Properties predicted by machine learning (not calculations):

| compound | method | remark | E [GPa] |
|---|---|---|---|
| a-Fe27Si51O12H10 (at.%, mass density 2.493 g cm⁻³) | ML-r2SCAN+rVV10 | a learned potential made the glass | 144 |
| amorphous Ti58Ni33Al9 oxide | ML-r2SCAN+rVV10 | a learned potential made the glass | 124 |
| a-La2O3–BaO (33.3 mol% La2O3, 66.7 mol% BaO) | ML-r2SCAN+rVV10 | a learned potential made the glass | 49 |
| a-B37C25N6Si32 (mass density 2.850 g cm⁻³) | ML-r2SCAN+rVV10 | a learned potential made the glass | 291 |
| amorphous Mo80B13Sc7 | ML-r²SCAN | a learned potential made the glass; the modulus is about 15% above a fully relaxed glass's | 168 |
| a-Al2O3–P2O5–CaO–SiO2 (41 mol% Al2O3, 23 mol% P2O5, 24.6 mol% CaO, 11.5 mol% SiO2) | ML-r2SCAN+rVV10 | a learned potential made the glass | 82 |
| amorphous Ta76La24 oxide | ML-r2SCAN+rVV10 | a learned potential made the glass | 86 |
| amorphous Hf67Al17Ge16 oxide | ML-r2SCAN+rVV10 | a learned potential made the glass | 138 |
| a-Ge30As26Se44 (at.%) | ML-r2SCAN+rVV10 | a learned potential made the glass | 24 |
| amorphous Fe69Sc21W10 alloy (at.%) | ML-r²SCAN | a learned potential made the glass; the modulus is about 15% above a fully relaxed glass's | 109 |
| a-Al41As17Te26S16 (at.%) | ML-r2SCAN+rVV10 | a learned potential made the glass | 41 |
| amorphous Zr29Y27Ta23Si21 oxide | ML-r2SCAN+rVV10 | a learned potential made the glass | 105 |
| a-Ge36As6Te58 (at.%) | ML-r2SCAN+rVV10 | a learned potential made the glass | 24 |
| amorphous Ge18Se52Te30 | ML-r2SCAN+rVV10 | a learned potential made the glass | 16 |
| a-MgO–In2O3–ZnO–Al2O3 (48.8 mol% MgO, 16.9 mol% In2O3, 26.2 mol% ZnO, 8.1 mol% Al2O3) | ML-r2SCAN+rVV10 | a learned potential made the glass | 114 |
| a-Al0.9Si0.1O1.03N0.34 | ML-r2SCAN+rVV10 | a learned potential made the glass | 177 |
| amorphous Sn38Zn33In29 oxide | ML-r2SCAN+rVV10 | a learned potential made the glass | 113 |
| a-B18C40H31N11 (mass density 2.766 g cm⁻³) | ML-r2SCAN+rVV10 | a learned potential made the glass | 466 |
| amorphous Ge45S43Te12 | ML-r2SCAN+rVV10 | a learned potential made the glass | 28 |
| a-In4Se96 (at.%) | ML-r2SCAN+rVV10 | a learned potential made the glass | 13 |
| amorphous Fe85B8P7 alloy (at.%) | ML-r²SCAN | a learned potential made the glass; the modulus is about 15% above a fully relaxed glass's | 151 |
| a-B38C16H26N20 (mass density 1.753 g cm⁻³) | ML-r2SCAN+rVV10 | a learned potential made the glass | 112 |
| a-Si93O7 (at.%, mass density 2.981 g cm⁻³) | ML-r2SCAN+rVV10 | a learned potential made the glass | 163 |
| a-SiO2–In2O3–Al2O3 (78.8 mol% SiO2, 13.9 mol% In2O3, 7.3 mol% Al2O3) | ML-r2SCAN+rVV10 | a learned potential made the glass | 74 |